crystal & symmetry & system & method & result \\
\hline
SrB4Se7 & Pmn21 & (010) surface, from the bulk band edges & ML-HSE06 & electron affinity 2.43 eV \\
Ba4Al12Ni3Ge4Pd & P2/m & - & ML-r2SCAN & plasmonic quality −ε1/ε2 at 633 nm 0.01 \\